formula; method; remark; result
SrGeO₃/LaAl₀.₇₅Lu₀.₂₅O₃ heterojunction, strained to Ba₀.₅Sr₀.₅TiO₃ (001); an ML model of a dielectric-dependent hybrid with spin–orbit coupling; this method failed a lab check; electron barrier from the first layer into the second 3.86 eV
Ge/Si0.78125Ge0.21875 on Ge0.90625Sn0.09375(001); ML-HSE06 with spin–orbit coupling; this method failed a lab check; hole barrier from the first layer into the second 0.36 eV